Compound & Space group & Functional & Resistivity–mean free path product along the best axis [×10⁻¹⁶ Ω m²] \\
\hline
trigonal Ba₃Ni₂Cu₂As₄ & P3̄m1 & ML-r2SCAN & 16.0 \\
tetragonal Zr₄Si₂Ge & P4/mmm & ML-r2SCAN & 16.6 \\
BaZn3Ge2 & C2/m & ML-r2SCAN & 25.4 \\
orthorhombic Ag₂PbTe₃ & Imm2 & ML-r2SCAN & 26.3 \\
orthorhombic Y₃Mg₂RhPt₂Sn & Amm2 & ML-r2SCAN & 11.4 \\
rhombohedral Pd₂CoAlAu₄ & R3m & ML-r2SCAN & 12.1 \\
tetragonal Th₅In₂B₈ & P4/mbm & ML-r2SCAN & 22.4 \\
orthorhombic EuZr₂ & Imma & ML-r2SCAN & 19.6 \\